Properties predicted by machine learning (not first-principles results):

We ran ML-r²SCAN+rVV10 on LiAgGeS3 [P21] (at 300 K) and found that its κL (isotopically pure) is 1.02 W/(m·K).
We ran ML-r2SCAN on the (1 1 1) surface plane of Ni3Co3Al2 [No. 221] and found that its E_ads(O) from r2SCAN is -0.75 eV.